Q: What does ML-DFT-r2SCAN give for tetragonal barium hafnium zirconium nitride (Ba5Hf2Zr3N10) (space group P4/nmm, No. 129) (remark: without LO-TO splitting)?
A: The top zone-centre optical mode is 798 cm-1.

Task: estimate the ML-DFT-r2SCAN result for Y2Ni3GaGe4 (space group P-4m2) (remark: without LO-TO splitting).
Answer: top zone-centre optical mode 283 cm-1

Task: estimate the ML-DFT-r2SCAN result for orthorhombic Ge3NbC4 (space group Cmmm, No. 65) (remark: without LO-TO splitting).
Answer: top zone-centre optical mode 805 cm-1

Task: estimate the ML-DFT-r2SCAN result for trigonal sodium oxide (Na3O) (space group P-31m, No. 162) (remark: without LO-TO splitting).
Answer: top zone-centre optical mode 413 cm-1

Task: estimate the ML-DFT-r2SCAN result for orthorhombic NiPTe (space group Pca21, No. 29) (remark: without LO-TO splitting).
Answer: top zone-centre optical mode 337 cm-1

Task: estimate the ML-DFT-r2SCAN result for trigonal Ti4GeSi (space group P-3m1, No. 164) (remark: without LO-TO splitting).
Answer: top zone-centre optical mode 381 cm-1

Task: estimate the ML-r2SCAN+rVV10 result for K3RbNd4Zn4Te12 (space group R3m) (remark: without LO-TO splitting).
Answer: top zone-centre optical mode 199 cm-1

Task: estimate the ML-r2SCAN+U result for monoclinic sodium tungsten molybdenum oxide (Na2WMoO6) (space group P21/c, No. 14) (remark: without LO-TO splitting).
Answer: top zone-centre optical mode 837 cm-1

Task: estimate the ML-DFT-r2SCAN result for hexagonal vanadium germanide (V5Ge3) (space group P63/mcm, No. 193) (remark: without LO-TO splitting).
Answer: top zone-centre optical mode 353 cm-1

Task: estimate the ML-DFT-r2SCAN result for hexagonal Ba(BF4)(PF6) (space group P-62m, No. 189) (remark: without LO-TO splitting).
Answer: top zone-centre optical mode 1134 cm-1

Task: estimate the ML-r2SCAN+rVV10 result for BaSrCuAs (space group R-3m) (remark: without LO-TO splitting).
Answer: top zone-centre optical mode 155 cm-1

Q: What does ML-DFT-r2SCAN give for monoclinic Co4SiGeTeRu (space group Cm, No. 8) (remark: without LO-TO splitting)?
A: The top zone-centre optical mode is 379 cm-1.

Task: estimate the ML-r2SCAN+U result for triclinic barium copper iron oxide (Ba2Cu2FeO6) (space group P1, No. 1) (remark: without LO-TO splitting).
Answer: top zone-centre optical mode 623 cm-1

Q: What does ML-DFT-r2SCAN give for triclinic Sr2Mg3Te6As4O27 (space group P1, No. 1) (remark: without LO-TO splitting)?
A: The top zone-centre optical mode is 906 cm-1.

Q: What does ML-r2SCAN+U give for Li2VFeAgO6 (space group P21) (remark: without LO-TO splitting)?
A: The top zone-centre optical mode is 813 cm-1.

Task: estimate the ML-PBE0 result for trigonal scandium indium oxide (Sc4In2O9) (space group P-3c1, No. 165) (remark: without LO-TO splitting).
Answer: top zone-centre optical mode 679 cm-1